Surrogate-model predictions

Within surrogate DFT-HSE06, the nickel–oxygen complex (Niᵢ–Oᵢ) in m-hafnium(IV) oxide (remark: shallow levels aren't counted) is found to have a transition level above valence band (0/-1) of 2.89 eV.
Within ML-predicted DFT-HSE06, Ge on Al's site next to interstitial O in wurtzite AlN [P63mc] (remark: shallow levels aren't counted) is found to have a transition level above valence band (+1/-1) of 2.54 eV.